Estimates for ideal, clean interfaces

At the ML-estimated r2SCAN+rVV10 level, Cmcm FeAl6(001) on P63/mmc Ta2AlC(0001) shows a separation work of 4.27 J/m².
At the ML-estimated r2SCAN+rVV10 level, Ni3Sn4 (100) on a NdBO3 (100) substrate (remark: this method failed a lab check: work of separation) shows a separation work of 1.3 J/m².
According to ML-estimated r2SCAN+rVV10, TiAl (101) on a Be (10-10) substrate has a separation work of 3.39 J/m².
According to ML-estimated r2SCAN+rVV10, Ca2Ta2O7 (100) on a ferroelectric orthorhombic ZrO2 (100) substrate has a separation work of 1.79 J/m².
At the ML-estimated r2SCAN+rVV10 level, Fm-3m Ir2P(100) on Fm-3m Ni(100) shows a separation work of 5.16 J/m².
According to ML-estimated r2SCAN+rVV10, Nb2Se (001) on a HfTe3 (001) substrate has a separation work of 0.73 J/m².
At the ML-estimated r2SCAN+rVV10 level, LaPd3 (111) on an AgCu2PS4 (110) substrate (remark: this method failed a lab check: work of separation) shows a separation work of 1.31 J/m².
At the ML-estimated r2SCAN+rVV10 level, Pnma Sr2Ge(010) on P3121 GaPO4(0001) shows a separation work of 2.79 J/m².
According to ML-estimated r2SCAN+rVV10, Pb (110) on a rhombohedral InSe (0001) substrate (remark: this method failed a lab check: work of separation) has a separation work of 0.35 J/m².
At the ML-estimated r2SCAN+rVV10 level, BaWO4 (001) on a BaH2 (100) substrate shows a separation work of 0.78 J/m².
According to ML-estimated r2SCAN+rVV10, Co2MnSi (110) on a Na3OCl (110) substrate (remark: this method failed a lab check: work of separation) has a separation work of 0.68 J/m².
According to ML-estimated r2SCAN+rVV10, TiRu (110) on a VNi3 (101) substrate has a separation work of 4.93 J/m².